Estimated by a model fitted to DFT

SrAg$_5$(11-21) grown on Ta$_3$B$_2$(100) by ML-predicted r²SCAN+rVV10 → work of separation 2.46 J/m²
Cmcm YGe3(010) on Pnnm FeP2(010) by ML-predicted r²SCAN+rVV10 (remark: this method failed a lab check: work of separation) → work of separation 2.19 J/m²
TiRe(110) grown on Co$_2$MnGa(100) by ML-predicted r²SCAN+rVV10 → work of separation 5.27 J/m²
LaSn$_3$(110) grown on TiRe(110) by ML-predicted r²SCAN+rVV10 → work of separation 2.99 J/m²
Y$_2$BiO$_2$(103) grown on MgAu(100) by ML-predicted r²SCAN+rVV10 → work of separation 1.42 J/m²
P63/mmc YSF(10-10) on Pnma CsPbBr3(010) by ML-predicted r²SCAN+rVV10 → work of separation 0.44 J/m²
SiGe(110) grown on ErAuSn(110) by ML-predicted r²SCAN+rVV10 → work of separation 2.13 J/m²
NiAl(110)/LaInO$_3$(100) stack by ML-predicted r²SCAN+rVV10 (remark: this method failed a lab check: a work of adhesion's change between two substrates) → work of separation 1.67 J/m²
Al(111) grown on ZrB$_2$(0001) by ML-predicted r²SCAN+rVV10 → work of separation 3.63 J/m²
Fm-3m ScSe(100) on Fm-3m SnF3(100) by ML-predicted r²SCAN+rVV10 (remark: this method failed a lab check: work of separation) → work of separation 0.9 J/m²
Ni$_3$Ge(100) grown on SmRh(110) by ML-predicted r²SCAN+rVV10 → work of separation 3.65 J/m²
Nb$_4$AlC$_3$(0001) grown on PdF$_4$(010) by ML-predicted r²SCAN+rVV10 (remark: this method failed a lab check: work of separation) → work of separation 7.2 J/m²
Ag(110) grown on BaSnO$_3$(100) by ML-predicted r²SCAN+rVV10 (remark: this method failed a lab check: work of separation) → work of separation 1.35 J/m²
WC(10-10) grown on Tc(0001) by ML-predicted r²SCAN+rVV10 → work of separation 5.47 J/m²
Mo(110)/CeO$_2$(110) stack by ML-predicted r²SCAN+rVV10 (remark: this method failed a lab check: a work of adhesion's change between two substrates) → work of separation 2.27 J/m²
I41md NbAs(001) on Pna21 MgSiN2(010) by ML-predicted r²SCAN+rVV10 (remark: this method failed a lab check: work of separation) → work of separation 2.7 J/m²
NiTe$_2$(0001) grown on NbP(103) by ML-predicted r²SCAN+rVV10 → work of separation 0.89 J/m²
NbPd$_3$(001) grown on SrMoO$_4$(001) by ML-predicted r²SCAN+rVV10 (remark: this method failed a lab check: work of separation) → work of separation 2.17 J/m²
YRh$_2$(110) grown on Si$_2$N$_2$O(100) by ML-predicted r²SCAN+rVV10 (remark: this method failed a lab check: work of separation) → work of separation 3.28 J/m²
Pm-3n Nb3Sn(100) on P4/nmm HfSiS(001) by ML-predicted r²SCAN+rVV10 → work of separation 1.47 J/m²
P63/mmc Zn(0001) on P42/mnm MgSb2O6(100) by ML-predicted r²SCAN+rVV10 (remark: this method failed a lab check: work of separation) → work of separation 1.29 J/m²
Pm-3m PrHg(111) on P6/mmm TiB2(0001) by ML-predicted r²SCAN+rVV10 → work of separation 3.56 J/m²
hexagonal La(0001) grown on hexagonal CdS(11-20) by ML-predicted r²SCAN+rVV10 (remark: this method failed a lab check: work of separation) → work of separation 1.95 J/m²
TbHg(110) grown on InGaSb$_2$(001) [zincblende (100)] by ML-predicted r²SCAN+rVV10 (remark: this method failed a lab check: work of separation) → work of separation 1.7 J/m²
I4/mmm TiAl3(112) on P-6m2 NbN(10-11) by ML-predicted r²SCAN+rVV10 → work of separation 3.24 J/m²
RuB$_2$(001) grown on AgCl(100) by ML-predicted r²SCAN+rVV10 (remark: this method failed a lab check: work of separation) → work of separation 1.68 J/m²
Au(001)/AlF$_3$(11−20) stack by ML-predicted r²SCAN+rVV10 (remark: this method failed a lab check: a work of adhesion's change between two substrates) → work of separation 0.29 J/m²
Bi$_2$Te$_2$Se(0001) grown on hexagonal ZnS(0001)A [4H polytype] by ML-predicted r²SCAN+rVV10 → work of separation 0.35 J/m²
K$_2$SO$_4$(100) grown on ZnGeN$_2$(010) by ML-predicted r²SCAN+rVV10 → work of separation 0.56 J/m²
Pt$_2$Si(112) grown on tetragonal MoO$_2$(101) by ML-predicted r²SCAN+rVV10 → work of separation 1.8 J/m²
Cu$_3$TaS$_4$(110) grown on PbTe(110) by ML-predicted r²SCAN+rVV10 → work of separation 0.7 J/m²
RuAl(100) grown on Co$_2$MnSi(111) by ML-predicted r²SCAN+rVV10 → work of separation 5.34 J/m²